{"formula": "barium nickel tungstate", "sg": "Fm-3m, cubic", "case": "(110)-oriented surface, from the bulk band edges", "xc": "ML-r2SCAN+U", "ionization energy [eV]": 6.48}
{"formula": "CeTi2N4", "sg": "P-1, triclinic", "xc": "ML-r2SCAN+rVV10", "estimated band gap [eV]": 0.76}
{"formula": "crystalline WN on amorphous ZrO2 with 4.5 O/nm² between them", "xc": "ML-r²SCAN", "remark": "a learned potential made the glass; this method failed a lab check", "effective work function [eV]": 4.56}
{"formula": "a-HfSiO4–largely disordered LuNi interface", "xc": "ML-r²SCAN", "remark": "a learned potential made the glass; this method failed a lab check", "effective work function [eV]": 3.71}
{"formula": "1L GeS on a ZrTe2 electrode", "xc": "ML-r2SCAN+rVV10 with HSE06 band edges", "remark": "this method failed a lab check", "electron barrier [eV]": 1.81}
{"formula": "TmGaO3", "sg": "Pnma", "case": "(100) surface", "xc": "ML-r²SCAN", "remark": "4f levels left out", "ionization energy [eV]": 6.52}
{"formula": "P6_3/mmc Mg(10-10) with a Fm-3m LiCl(100) overlayer", "xc": "ML-r2SCAN+rVV10", "remark": "this method failed a lab check", "work of separation [J/m²]": 0.32}
{"formula": "fergusonite erbium orthotantalate", "sg": "C2/c, monoclinic", "xc": "ML-r²SCAN", "electronic permittivity by r2SCAN": 4.34}
{"formula": "Y4AlSbS9", "sg": "Aea2", "xc": "ML-r2SCAN, quasi-harmonic to first order", "mean linear thermal expansion at 300 K by r2SCAN [10⁻⁶/K]": 11.2}
{"formula": "amorphous Al-La-O-N (cation ratio Al:La = 51:49, N/(N+O) = 0.11)", "xc": "ML-r2SCAN+rVV10", "remark": "a learned potential made the glass", "formation energy [eV/atom]": -3.25}
{"formula": "F-43m BeTe(110) with a P6_3/mcm Sc5Si3(10-11) overlayer, lattice match 3", "xc": "ML-r2SCAN+rVV10", "remark": "this method failed a lab check", "work of separation [J/m²]": 1.35}
{"formula": "O11H12N4", "sg": "P-1", "xc": "ML-r2SCAN+rVV10", "hole mass [m_e]": 22.5}
{"formula": "ordered Ba0.25Sr0.375Ca0.375", "sg": "R32, rhombohedral", "case": "(02-21)-oriented surface", "xc": "ML-RPBE", "adsorption energy of S by RPBE [eV]": -3.15}
{"formula": "ordered Cs0.5Na0.5GeAs", "sg": "C2, monoclinic", "case": "(22-1)-oriented surface", "xc": "ML-r²SCAN", "surface energy [J/m2]": 0.34}
{"formula": "1L SnSe on a Ni(111) electrode", "xc": "ML-r2SCAN+rVV10", "unrelaxed work of separation [J/m²]": 1.70}
{"formula": "SnRh2Y3", "sg": "P4/mmm, tetragonal", "xc": "ML-r²SCAN", "formation energy [eV/atom]": -0.81}
{"formula": "zinc(II) sulfate", "sg": "Cmcm, orthorhombic", "xc": "ML-r²SCAN", "shear modulus [GPa]": 46.3}
{"formula": "TlIn3Te3", "sg": "P-1", "xc": "ML-r²SCAN", "electronic permittivity by r2SCAN": 13.8}
{"formula": "AgBa8As5", "sg": "I-4, tetragonal", "case": "(121)-oriented surface", "xc": "ML-r2SCAN+rVV10", "surface energy [J/m2]": 0.66}
{"formula": "InMg2AgSe4", "sg": "I-42m, tetragonal", "case": "substitutional N on the Se site (N_Se)", "xc": "ML-HSE06", "remark": "further charges may be stable", "transition level above valence band (+1/0) [eV]": 0.13}
{"formula": "Al3AuNb2", "sg": "P6_3/mmc, hexagonal", "xc": "ML-r²SCAN", "estimated band gap [eV]": 0.00}
{"formula": "La3In3Fe6TcW", "sg": "Pmmn", "xc": "ML-r²SCAN", "phonon-limited resistivity at 300 K [μΩ cm]": 150}
{"formula": "ZnMgO2", "sg": "P4/mmm", "case": "(110) surface", "xc": "ML-r2SCAN+U", "ionization energy [eV]": 4.98}
{"formula": "amorphous germanium silicon hafnium oxide (Ge0.78Si0.19Hf0.03O2)", "xc": "ML-r2SCAN+rVV10", "remark": "a learned potential made the glass", "Young's modulus [GPa]": 48.3}